Estimated by a model fitted to DFT

| Crystal | Symmetry | Case | Theory | Remark | Result |
|---|---|---|---|---|---|
| wurtzite BeO | - | nearest-neighbor pair of Ga in place of one O atom and substitutional B on the Be sublattice | ML-estimated HSE06 | - | complex binding energy, B_Be(+1) + Ga_O(+3) → B_Be–Ga_O(+4) 0.12 eV |
| monoclinic ZrO2 | - | Hf on Zr's site next to Zn on Zr's site | estimated HSE06 | shallow levels aren't counted | transition level above valence band (0/-1) 1.19 eV |
| orthorhombic NiSi | - | K on the Si site paired with a Si vacancy | ML-predicted r2SCAN | - | rate-limiting migration barrier 2.14 eV |
| α-quartz SiO2 | P3221 | complex of carbon at a silicon site and potassium on the silicon site | ML-HSE06 | - | pair binding energy (C_Si(0) + K_Si(+1) → C_Si–K_Si(+1)) 2.03 eV |
| rutile TiO2 | P42/mnm | Be_Ti substitution paired with a F_O substitution | ML-HSE06 | - | energy gain upon Be_Ti(0) + F_O(+1) → Be_Ti–F_O(+1) 0.37 eV |
| 4H-SiC | - | Be-on-Si substitution directly beside one Co atom in an interstitial position | estimated HSE06 | shallow levels aren't counted | transition level below conduction band (0/-1) 1.55 eV |
| wurtzite GaN | - | S_N-K_i complex | ML-predicted HSE06 | - | binding energy of the +2 complex -0.45 eV |
| HfO2 | P21/c | interstitial Lu atom [+3], monoclinic | ML-predicted r2SCAN | - | diffusion barrier 2.28 eV |
| SiGe, ordered as zinc blende (the real alloy is random) | - | iodine in place of one silicon atom paired with antimony in place of one germanium atom | ML-HSE06 | shallow levels aren't counted | thermodynamic +1/0 level above the valence band 0.69 eV |
| theta-Al2O3 | C2/m | Ag_Al-Ag_Al complex | surrogate HSE06 | shallow levels aren't counted | position of the -3/-4 level above the VBM 3.44 eV |
| InGaZnO4 | P2/m | As_Ga substitutional defect immediately neighbouring substitutional P on the In site, an ordered alloy | surrogate HSE06 | - | binding energy for As_Ga(0) + P_In(+2) → As_Ga–P_In(+2) 0.43 eV |
| zinc-blende ZnTe | - | Ca_Zn substitutional defect with interstitial Cu as its nearest neighbour | ML-estimated HSE06 | - | binding energy, neutral complex from neutral partners 0.16 eV |
| rhombohedral LaAlO3 | - | Co_int in the 0 charge state | estimated r2SCAN | - | rate-limiting migration barrier 1.39 eV |
| SnO2 | P42/mnm | Fe on the Sn site paired with a Sn vacancy in the 0 charge state, rutile | ML-estimated HSE06 | - | diffusion barrier 3.11 eV |
| CdTe | F-43m | Cu substituting Cd and migrating via a Cd vacancy in charge state -1, zinc-blende | ML-predicted HSE06 | - | migration barrier 1.42 eV |
| Cu2O | - | Zn interstitial [+2], cuprite | surrogate r2SCAN | - | energy barrier for diffusion (excluding formation) 0.32 eV |
| cubic Sc2O3 | Ia-3 | interstitial carbon beside copper on the scandium site | estimated HSE06 | - | neutral complex dissociation energy 4.38 eV |
| HfZrO4 | Pc | La on Zr's site next to a vacancy of Hf, an ordered alloy | estimated HSE06 | - | fixed-charge binding energy (q = -3) 0.61 eV |
| wurtzite ZnO | - | Ge_Zn substitution paired with interstitial copper | surrogate HSE06 | - | reaction energy gain for Ge_Zn(+2) + Cu_i(+2) → Ge_Zn–Cu_i(+4) -1.76 eV |
| CaF2 | Fm-3m | Mo migration by the vacancy mechanism, fluorite-type, on Ca's site, paired with a vacancy of Ca, charge +2 | ML-r2SCAN | - | rate-limiting migration barrier 2.92 eV |
| fcc Ag | - | I_Ag–V_Ag pair | ML-predicted r2SCAN | - | diffusion barrier 0.66 eV |
| rutile GeO2 | P42/mnm | complex of interstitial manganese and interstitial manganese | ML-estimated HSE06 | - | binding energy (positive if they attract) (Mn_i(+1) + Mn_i(+2) → Mn_i–Mn_i(+3)) 0.42 eV |
| Ge-I | - | single Sn atom replacing Ge next to a single Mg atom replacing Ge | estimated HSE06 | - | neutral binding energy -0.1 eV |
| AlAs | F-43m | interstitial Pd atom, q = +1, zinc-blende | surrogate HSE06 | - | activation energy for migration 0.38 eV |
| zinc-blende ZnS | - | Ti(i), q = +3 | surrogate HSE06 | - | migration enthalpy 1.53 eV |
| MoS2 | P63/mmc | H_int with charge +1, bulk 2H | ML-r2SCAN | - | hopping barrier for long-range diffusion 0.55 eV |
| silicon | - | Au on Si's site next to interstitial N | ML-HSE06 | - | complex binding energy with E_F at mid-gap 1.46 eV |
| zinc-blende GaAs | - | 1NN complex of O at an interstitial site with one Mg atom in place of a host Ga atom | ML-predicted HSE06 | - | neutral complex dissociation energy 0.3 eV |
| bixbyite In2O3 | - | complex of carbon substituting for oxygen and a chromium atom at an interstitial site | estimated HSE06 | shallow levels aren't counted | transition level for +2/0 relative to the VBM 2.39 eV |
| hexagonal La2O3 | - | complex of the B-on-La substitution and the P-on-La substitution at nearest-neighbour separation | ML-HSE06 | - | binding energy of the +2 complex 0.76 eV |
| HfSiO4 | I41/amd | C at an O site next to an extra, interstitial Na atom | ML-predicted HSE06 | shallow levels aren't counted | transition level above valence band (0/-1) 3.47 eV |
| zinc-blende BAs | - | Ta_B substitutional defect paired with an extra Ni atom between lattice sites at nearest-neighbour distance | ML-predicted HSE06 | - | binding energy (positive if they attract) (Ta_B(+2) + Ni_i(0) → Ta_B–Ni_i(+2)) 0.11 eV |